Surrogate-model predictions

Formula	Symmetry	Case	Theory	Remark	Result
rutile GeO2	-	Ta substituting for Ge adjacent to one Zr atom in place of a host Ge atom	estimated HSE06	-	binding energy of the pair in charge state +1 0.16 eV
4H-SiC	P63mc	nearest-neighbour configuration of the Mn interstitial and the V_C defect	ML-predicted HSE06	shallow levels aren't counted	thermodynamic 0/-1 level above the valence band 2.48 eV
diamond cubic Si	-	one Be atom in an interstitial position immediately neighbouring one Li atom in an interstitial position	surrogate HSE06	-	charge-neutral pair binding energy 0.45 eV
GaN	-	Ti_int in the 0 charge state, wurtzite	ML-predicted r2SCAN	-	kinetic barrier to long-range diffusion 1.8 eV
α-Al2O3	-	nearest-neighbor pair of substitutional Sn on the Al sublattice and Hf on the Al site	ML-estimated HSE06	-	binding energy (attraction positive) for Hf_Al(+1) + Sn_Al(+1) → Hf_Al–Sn_Al(+2) -0.41 eV
m-ZrO2	-	nearest-neighbour configuration of Al substituting for Zr and Ba substituting for Zr	estimated HSE06	-	E_B (neutral) 1.89 eV
α-quartz SiO2	P3221	nearest-neighbour pair of Re substituting for Si and P substituting for Si	ML-estimated HSE06	-	E_B (neutral) 2.03 eV
cubic In2O3	-	Zn in place of one In atom paired with a Be_i interstitial	ML-predicted HSE06	-	binding energy when E_F lies at the host's own trapped hole's level 0.27 eV
HfO2	Pca21	Nb occupying one Hf site with an interstitial Cu atom as its nearest neighbour	ML-estimated HSE06	-	binding energy for all-neutral constituents 1.48 eV
zinc-blende GaAs	F-43m	Si-on-As substitution with a single N interstitial as its nearest neighbour	ML-HSE06	shallow levels aren't counted	transition level above valence band (-1/-2) 1.22 eV
crystalline InGaZnO4, with Ga and Zn ordered in rows	-	Ba atom occupying an In site paired with the O vacancy	estimated HSE06	-	binding energy (Fermi level at mid-gap) 1.2 eV
tetragonal SrTiO3	I4/mcm	nearest-neighbour pair of the F_i defect and one W atom in place of a host Sr atom	estimated HSE06	shallow levels aren't counted	transition level above valence band (+2/+1) 2.25 eV
diamond-cubic Ge	-	vacancy-assisted diffusion of substitutional vanadium on Ge sites, q = 0	surrogate r2SCAN	-	migration barrier 1.34 eV